## ReFe2 intermetallic (Cmmm)
ML-r²SCAN results
700–1350 nm absorption cross section per volume of a sphere in water in the small-particle limit: 3.46 μm²/μm³

## Al2Ca3In6Rh6Sc2 (R3)
ML-r²SCAN results
700–1350 nm absorption cross section per volume of a sphere in water in the small-particle limit: 6.07 μm²/μm³

## Ru2TiAl (P4/mmm)
ML-r²SCAN results
700–1350 nm absorption cross section per volume of a sphere in water in the small-particle limit: 7.14 μm²/μm³

## Te4As3Pb9S2 (P-4m2)
ML-r²SCAN results
700–1350 nm absorption cross section per volume of a sphere in water in the small-particle limit: 2.90 μm²/μm³

## BaCoAuSc (R3m)
ML-r2SCAN+rVV10 results
700–1350 nm absorption cross section per volume of a sphere in water in the small-particle limit: 5.90 μm²/μm³

## Ir2NbGa intermetallic (P4/mmm)
ML-r²SCAN results
700–1350 nm absorption cross section per volume of a sphere in water in the small-particle limit: 6.70 μm²/μm³

## Mg11Ir4In9 intermetallic (Cmmm)
ML-r²SCAN results
700–1350 nm absorption cross section per volume of a sphere in water in the small-particle limit: 3.28 μm²/μm³

## ZrNb2N2 (Immm)
ML-r²SCAN results
700–1350 nm absorption cross section per volume of a sphere in water in the small-particle limit: 5.18 μm²/μm³

## SrAuAg11 intermetallic (C2/m)
ML-r²SCAN results
700–1350 nm absorption cross section per volume of a sphere in water in the small-particle limit: 1.96 μm²/μm³

## ScPd2Ni9 intermetallic (P4/mmm)
ML-r²SCAN results
700–1350 nm absorption cross section per volume of a sphere in water in the small-particle limit: 3.78 μm²/μm³

## LaZn2Ga2 intermetallic (C2/m)
ML-r²SCAN results
700–1350 nm absorption cross section per volume of a sphere in water in the small-particle limit: 4.66 μm²/μm³

## Y3Ni (P63cm)
ML-r²SCAN results
700–1350 nm absorption cross section per volume of a sphere in water in the small-particle limit: 5.80 μm²/μm³

## Mg5Pd6Bi intermetallic (Cmmm)
ML-r²SCAN results
700–1350 nm absorption cross section per volume of a sphere in water in the small-particle limit: 4.33 μm²/μm³

## strontium magnesium palladium silicide (Sr3Mg2Pd2Si4) (Immm)
ML-r²SCAN results
700–1350 nm absorption cross section per volume of a sphere in water in the small-particle limit: 8.35 μm²/μm³

## La2Ni2Ge (Immm)
ML-r²SCAN results
700–1350 nm absorption cross section per volume of a sphere in water in the small-particle limit: 4.38 μm²/μm³

## CoRu2 intermetallic (Fddd)
ML-r²SCAN results
700–1350 nm absorption cross section per volume of a sphere in water in the small-particle limit: 2.09 μm²/μm³

## hafnium silver hydride (HfAgH) (P-3m1)
ML-r²SCAN results
700–1350 nm absorption cross section per volume of a sphere in water in the small-particle limit: 4.88 μm²/μm³

## Cu3Ga8Ru6Sr9Zn16 (Pm-3m)
ML-r²SCAN results
700–1350 nm absorption cross section per volume of a sphere in water in the small-particle limit: 7.02 μm²/μm³

## Au2Ca10Cu6Pd11Pt3 (Fm-3m)
ML-r²SCAN results
700–1350 nm absorption cross section per volume of a sphere in water in the small-particle limit: 5.67 μm²/μm³

## LaNi9As4 (I4/mcm)
ML-r²SCAN results
700–1350 nm absorption cross section per volume of a sphere in water in the small-particle limit: 5.97 μm²/μm³

## BMo4Si (P4/mcc)
ML-r²SCAN results
700–1350 nm absorption cross section per volume of a sphere in water in the small-particle limit: 4.01 μm²/μm³

## CeVN2Se (I4mm)
ML-r²SCAN results
700–1350 nm absorption cross section per volume of a sphere in water in the small-particle limit: 4.29 μm²/μm³

## CuLaPtSiSn (P4/nmm)
ML-r²SCAN results
700–1350 nm absorption cross section per volume of a sphere in water in the small-particle limit: 7.98 μm²/μm³

## titanium niobium boride (TiNb3B4) (P4mm)
ML-r²SCAN results
700–1350 nm absorption cross section per volume of a sphere in water in the small-particle limit: 4.82 μm²/μm³